formula & method & interfacial dipole [eV] \\
\hline
monoclinic MoO₂ (010)/Sr₂SnS₄ (100) junction & ML-r2SCAN+rVV10 & 1.68 \\